Estimates for ideal, clean interfaces

Formula; Method; Remark; Result
tetragonal TiGa3(112) on orthorhombic Zn2PN3(100); ML-estimated r²SCAN+rVV10; this method failed a lab check: work of separation; work per unit area to separate the interface into two free surfaces 1.8 J/m²
cubic Co2MnGa(110) on cubic Mo3Ge(110); ML-estimated r²SCAN+rVV10; -; work per unit area to separate the interface into two free surfaces 4.7 J/m²
hexagonal TaSi2(10-10) on cubic Fe(110); ML-estimated r²SCAN+rVV10; -; work per unit area to separate the interface into two free surfaces 4 J/m²
Pm-3m ScPd3(110) on I4/mcm TiSb2(112); ML-estimated r²SCAN+rVV10; -; work per unit area to separate the interface into two free surfaces 2.9 J/m²
cubic ScNi2(111) on hexagonal Ti(0001); ML-estimated r²SCAN+rVV10; -; work per unit area to separate the interface into two free surfaces 4.9 J/m²
TiSi2(021) (Cmcm) on rhombohedral NiS(02-21); ML-estimated r²SCAN+rVV10; -; work per unit area to separate the interface into two free surfaces 2 J/m²
orthorhombic Ag2SO4(011) on cubic YPtSb(110); ML-estimated r²SCAN+rVV10; -; work per unit area to separate the interface into two free surfaces 1.6 J/m²
P63/mmc Er(10-10) on R-3m CaCN2(01-12); ML-estimated r²SCAN+rVV10; this method failed a lab check: work of separation; work per unit area to separate the interface into two free surfaces 1.3 J/m²
cubic Nb3Au(111) on cubic Cs2TeBr6(111); ML-estimated r²SCAN+rVV10; this method failed a lab check: work of separation; work per unit area to separate the interface into two free surfaces 1.6 J/m²
orthorhombic Zn2SnO4(001) [spinel (100)] on rhombohedral CuGaO2(01-12); ML-estimated r²SCAN+rVV10; -; work per unit area to separate the interface into two free surfaces 1.7 J/m²
cubic BAs(110) on hexagonal BaAgSb(0001); ML-estimated r²SCAN+rVV10; -; work per unit area to separate the interface into two free surfaces 0.6 J/m²
Zn(0001)–TiAl-terminated antiperovskite-type Ti3AlC(001) interface; ML-estimated r²SCAN+rVV10; this method has passed no lab check, and failed one on pairs that react; reversible work per unit area to separate the interface into two free surfaces 2.1 J/m²